Thanks — so Sr(HO)2 has an ML-estimated Young's modulus of 44.9 GPa, right?
Thanks — so LaNi4.9Ag0.1 has an ML-estimated Young's modulus of 159 GPa, right?